Surrogate-model predictions

According to estimated HSE, the nitrogen–chlorine complex (Nᵢ–Clᵢ) in bixbyite In₂O₃ has a binding energy of the complex (isolated defects minus complex) for neutral defects of 1.48 eV.
According to surrogate HSE, Hf on Ga's site next to Sb on Ga's site in beta-Ga2O3 (C2/m) has a binding energy of the complex (isolated defects minus complex) for Hf(Ga)[+] + Sb(Ga)[0] ⇌ (Hf(Ga)-Sb(Ga))[+] of 0.16 eV.
At the ML-estimated HSE level, the vacancy–lanthanum complex (V(Ga)–La(Ga)) in hexagonal GaN (remark: shallow levels aren't counted) shows a (3-/2-) defect level above the top of the valence band of 2.31 eV.
According to ML-estimated HSE, the indium–cadmium complex (In(Hf)–Cd(Hf)) in monoclinic HfO₂ (P2₁/c) (remark: shallow levels aren't counted) has a (0/+) defect level above the top of the valence band of 0.29 eV.
According to surrogate HSE, the chromium–beryllium complex (Crᵢ–Be(Ga)) in zinc blende GaP (F4̄3m) (remark: shallow levels aren't counted) has a (-/0) defect level below the bottom of the conduction band of 0.35 eV.
At the estimated r²SCAN level, diffusion of the As(Ti)-V(Ti) complex in hexagonal Ti (P6₃/mmc) (hcp) shows a migration barrier of 1 eV.
According to surrogate HSE, the sodium–nitrogen complex (Naᵢ–N(O)) in alpha-quartz GeO₂ (P3₁21) has a binding energy of the complex (isolated defects minus complex) for N(O)[0] + Naᵢ[+] ⇌ (N(O)-Naᵢ)[+] of 0.11 eV.
According to surrogate r²SCAN, nitrogen diffusing interstitially in monoclinic zirconium oxide (ZrO₂) (P2₁/c) (monoclinic, singly negative) has a migration barrier of 1.88 eV.